# Estimates from a network trained on simulations for possibly hypothetical materials (not simulated directly)

ML-DFT (r2SCAN) gives orthorhombic Rb3Cu3W3O9F10 (space group Imma, No. 74) a stiffness coefficient c66 of 24.1 GPa.